This document contains no calculations or measurements, only machine-learned estimates of what each named method would give. Some random noise has been added.

The relaxed adhesion energy (work per area to split the interface, minimized over which surface keeps the impurity) for cerium(111) on titanium disilicide (111) (C54 type) with 8.9 atoms of Cl per square nanometre where the two meet (remark: this method has passed no lab check, and failed one on pairs that react), according to estimated r2SCAN+rVV10, is 0.75 J/m².
Result for the S_{C}-Nb_{i} complex in 3C-SiC, estimated HSE level, binding energy (positive if they attract) (between neutral defects): -0.1 eV.
For the cobalt–gallium complex (Co_Si–Ga_Si) in zinc-blende SiGe (#216, atomically ordered alloy), the binding energy Eb (isolated defects minus complex) for neutral pair from neutral constituents at the estimated HSE level of theory is 0.25 eV.
Evaluating the minimum segregation energy (interface minus semiconductor interior, at the most favourable site) for S on the Si sublattice at the interface of diplatinum silicide on silicon(111) (remark: an idealized interface) with estimated r²SCAN gives -1.78 eV.
The value we adopt for the estimated r2SCAN+rVV10 relaxed work of separation of palladium(111) on tugarinovite-structured molybdenum dioxide (100) with a sheet density of 9.7e14 H atoms per cm² between them (remark: this method has passed no lab check, and failed one on pairs that react) is 1.2 J/m².
Density functional theory with estimated r2SCAN+rVV10 puts the work of separation (relaxed, with the impurity staying on whichever surface gives the lower energy) for the cerium(001)/C40-structured tantalum disilicide (10-11) boundary decorated with F impurities at 1.4e15 cm⁻² (remark: this method has passed no lab check, and failed one on pairs that react) at about 1.9 J/m².
Using estimated r²SCAN, we find that the interfacial dopant segregation energy for one Ta atom in an interstitial position at the interface that germanium(110) forms with tantalum disilicide (remark: an idealized interface) is -3.8 eV.
For a substitutional Al atom at the boundary between SiGe(110) and a film of trivanadium silicide (remark: an idealized interface), we find the estimated r²SCAN interfacial segregation energy (energy at the preferred interface site, taking the semiconductor interior as zero) to be about -0.6 eV.
Within estimated r²SCAN, the segregation energy (final minus initial energy as the dopant leaves the semiconductor interior for the best interface site) for one Mg atom in place of a host Ge atom in the interfacial region of a-Ho0.7Si0.3O1.41N0.16/germanium(001) (remark: an idealized interface; a learned potential made the glass) comes to -1.7 eV.
The predicted relaxed separation work (lower of the values for leaving the impurity on the film or on the substrate) for an overlayer of gold(001) on antifluorite-structured lithium oxide (110) with F impurities at 5.7e14 cm⁻² at the buried interface (remark: this method failed a lab check: a work of adhesion's change between two substrates), using estimated r2SCAN+rVV10, is 1.1 J/m².
In the case of the antimony(0001)/tugarinovite-structured tungsten dioxide (111) interface with 2.14 ML of O (remark: not checked against measurements), the relaxed separation energy per unit area from estimated r²SCAN is about 0.67 J/m².
For the indium(101)/hafnium oxide (101) (tetragonal zirconia type) boundary decorated with an amount of O equivalent to 0.92 ML (remark: not checked against measurements), the relaxed separation work at the estimated r²SCAN level of theory is 1.23 J/m².
Modelling a single S interstitial at an interface site in the a-HfO2/Si3Ge(001) stack (remark: an idealized interface; a learned potential made the glass) with estimated r²SCAN, one finds that the best-site segregation energy is -1.2 eV.
The value we adopt for the estimated HSE E_b (neutral pair from neutral constituents, energy released on pairing) of Zn at the Ce position neighboring Te at the O position (Zn_Ce–Te_O) in ceria (CeO2) (Fm-3m, cubic) is 4.33 eV.
